(100)-oriented Sr5Pt4 surface (No. 62)
functional: ML-DFT (r2SCAN)
tensile surface stress averaged over directions: 0.76 N/m

Ni3Sb6O11 (P-3m1), (0001) surface
functional: ML-DFT (r2SCAN)
tensile surface stress averaged over directions: 0.06 N/m